# Values estimated by a neural network for possibly hypothetical materials

With ML-r2SCAN, we obtain for glassy Fe50Mg12B38 (at.%) (remark: a learned potential made the glass) a formation energy of -0.01 eV/atom.
With an ML model of a dielectric-dependent hybrid with spin–orbit coupling, we obtain for the KNbxSb1−xO3 (x = 0.5)/LaScO3 heterojunction, (001) orientation, at the in-plane lattice constant of KNbO3 (remark: this method failed a lab check) an electron barrier from the first layer into the second of 2.11 eV.